Compound; Method; Remark; Electron injection barrier [eV]
InGaAs2 channel with a Hf0.6Ga0.4O1.8 dielectric; ML-r2SCAN with hybrid band edges; "a learned potential made the glass; this method failed a lab check"; 2.32
amorphous B0.9Al0.1O1.5 on InGaP2; ML-r2SCAN with hybrid band edges; "a learned potential made the glass; this method failed a lab check"; 4.34
SiGe3 channel with a Tm0.9Mg0.1O1.45 dielectric; ML-r2SCAN with hybrid band edges; "a learned potential made the glass; this method failed a lab check; 4f levels left out"; 2.38
single-layer WS2 channel with a Ti0.9Sc0.1O1.95 dielectric; ML-r2SCAN with hybrid band edges; "a learned potential made the glass; this method failed a lab check"; 0.11
GaN channel with a Zn0.6Tm0.4O1.2 dielectric; ML-r2SCAN with hybrid band edges; "a learned potential made the glass; this method failed a lab check; 4f levels left out"; 0.14
GaN channel with a Lu0.8Ga0.2O1.5 dielectric; ML-r2SCAN with hybrid band edges; "a learned potential made the glass; this method failed a lab check"; 1.16
GaN channel with an Al0.8Y0.2O0.6N0.6 dielectric; ML-r2SCAN with hybrid band edges; "a learned potential made the glass; this method failed a lab check"; 1.40
amorphous Si0.6Hf0.4O2 on GaN; ML-r2SCAN with hybrid band edges; "a learned potential made the glass; this method failed a lab check"; 3.21
amorphous Al0.6Ta0.4O1.9 on Ge; ML-r2SCAN with hybrid band edges; "a learned potential made the glass; this method failed a lab check"; 2.29
single-layer MoSe2 channel with a Nb2O5 dielectric; ML-r2SCAN with hybrid band edges; "a learned potential made the glass; this method failed a lab check"; -0.14
single-layer MoSe2 channel with a Zn0.6Hf0.4O1.4 dielectric; ML-r2SCAN with hybrid band edges; "a learned potential made the glass; this method failed a lab check"; 1.20
GaN channel with an In0.6Ga0.4O1.5 dielectric; ML-r2SCAN with hybrid band edges; "a learned potential made the glass; this method failed a lab check"; -1.18
Ge channel with a Ge0.8Ta0.2O2.1 dielectric; ML-r2SCAN with hybrid band edges; "a learned potential made the glass; this method failed a lab check"; 1.67
Ga2AsSb channel with a Ti0.9P0.1O2.05 dielectric; ML-r2SCAN with hybrid band edges; "a learned potential made the glass; this method failed a lab check"; 1.14
Ge channel with a Si2Er2O7 dielectric; ML-r2SCAN with hybrid band edges; "a learned potential made the glass; this method failed a lab check; 4f levels left out"; 3.48
amorphous Sr0.7Nb0.3O1.45 on InGaAs2; ML-r2SCAN with hybrid band edges; "a learned potential made the glass; this method failed a lab check"; 2.39